Output of a DFT surrogate for possibly hypothetical materials (not calculations):

Calculations on Ir7YSr24N48 in P-1 with ML-r²SCAN yield a shear modulus of 35.4 GPa. Calculations on IrMnMgS4 in Imma with ML-r²SCAN yield a shear modulus of 28.0 GPa. With ML-r²SCAN, we obtain for In2IrCa in Cmcm a shear modulus of 30.5 GPa. With ML-r²SCAN, we obtain for Co3ThY in Immm a shear modulus of 25.9 GPa. With ML-r²SCAN, we obtain for Ni6CoInCa4 in Immm a shear modulus of 37.7 GPa. Calculations on PdMgCu4Ge2S8 in P2/m with ML-PBEsol yield a shear modulus of 29.4 GPa. With ML-r²SCAN, we obtain for Si2Ta2N3 in C2/m a shear modulus of 125 GPa. Calculations on Pd4In2Ca3 in C2/m with ML-r²SCAN yield a shear modulus of 22.0 GPa. Calculations on PtCuO2 in P63/mmc with ML-r²SCAN+U yield a shear modulus of 41.4 GPa. Calculations on Ga2Au3Y2 in C2/m with ML-r²SCAN yield a shear modulus of 38.9 GPa. Calculations on Hg3CuCa3Ba9O19 in I-4m2 with ML-r²SCAN yield a shear modulus of 39.0 GPa. With ML-r²SCAN+U, we obtain for Sr9Li6Ni5Ir3O25 in P63mc a shear modulus of 52 GPa. Calculations on Pd2SrRbAs4 in Amm2 with ML-r²SCAN yield a shear modulus of 21.4 GPa. With ML-r²SCAN, we obtain for SnRh2Sb2 in P63/mmc a shear modulus of 41.1 GPa. Calculations on AlPt3Li4 in R32 with ML-r²SCAN yield a shear modulus of 37.1 GPa. Calculations on Ga6Pr in P4/nbm with ML-r²SCAN yield a shear modulus of 38.6 GPa.